1. Cu2MgSiS4(010) [Pmn2_1] on top of zinc orthostannate (010) [Imma] [spinel (110)]: ML-r²SCAN+rVV10 with HSE06 band edges valence band lineup (film measured from the substrate) 1.43 eV
2. LaBiO2 (space group P-1), neutral vacant bismuth site, Bi-rich limit: ML-r²SCAN formation enthalpy 0.66 eV
3. InGa2SbP2(010) surface (space group P1), from the bulk band edges: ML-r²SCAN+rVV10 ionization potential (IP) 5.01 eV
4. ScCo4Pt2 (space group R-3m), (11-20) surface: ML-RPBE ΔE_CO* (RPBE) -1.49 eV
5. a-SiO2/a-HfO2 interface with V–W oxide interlayer (cation ratio 50:50): ML-r²SCAN (remark: a learned potential made the glass; this method failed a lab check; the HfO2 is largely crystalline) threshold voltage shift ΔVth -0.216 V
6. Cmc21 Si2N2O(110) on Fm-3m CaF2(111): ML-r²SCAN+rVV10 (remark: this method failed a lab check) W_sep 1.42 J m-2
7. CuGaGeS4 (space group I-4), evaluated at temperature T = 300 K: ML-r²SCAN monoisotopic lattice thermal conductivity 11.3 W/mK
8. amorphous Mo60P21B19: ML-r²SCAN (remark: a learned potential made the glass) formation energy -0.17 eV atom⁻¹
9. C2H4S2 (space group Pna2_1): ML-r²SCAN+rVV10 (remark: without LO-TO splitting) ω_max(Γ) 3104 cm^-1
10. PbSn0.75Hf0.25O3/Na0.5K0.5NbO3, strained to Y0.5Bi0.5ScO3 (001): an ML model of a dielectric-dependent hybrid + spin-orbit coupling (remark: this method failed a lab check) valence band lineup (first layer measured from the second layer) 0.46 eV
11. Ca2PtIn3 (space group P63/mmc): ML-r²SCAN ħω_p 3.65 eV
12. amorphous As16Ge19Te50Se15: ML-r²SCAN+D3 (remark: a learned potential made the glass) estimated band gap Eg excluding band-tail states 1.09 eV
13. rhodium silicide/InGaP2(110) metal-semiconductor junction: ML-r²SCAN with HSE06 band edges (remark: this method failed a lab check) electron injection barrier 0.86 eV
14. ordered Rb0.5K0.5AuS (space group Amm2): ML-r²SCAN+rVV10 conduction-band effective mass 0.48 m₀
15. V5AgBi2Se9 (space group P4/mmm): ML-r²SCAN estimated electronic band gap 0.00 eV
16. Mg2RhPd (space group Fm-3m), Pd and Rh on each other's sites, charge: 0: ML-r²SCAN formation energy of a close antisite pair 0.02 eV